Neural-network predictions for possibly hypothetical materials (not calculations)

According to ML-r²SCAN, CaYRh4C2 (space group P-6m2) has a density of states at the Fermi energy of 0.50 per eV per atom.
At the ML-r²SCAN level, Ta8V2Ga3Fe9Pd3 (space group I4mm) shows a density of states at the Fermi energy of 0.48 per eV per atom.
According to ML-r²SCAN, GaFe3Pt10 (space group P2_13) has a density of states at the Fermi energy of 0.60 per eV per atom.
According to ML-r²SCAN, Sc3Ru4Sn (space group R-3m) has a density of states at the Fermi energy of 0.7 per eV per atom.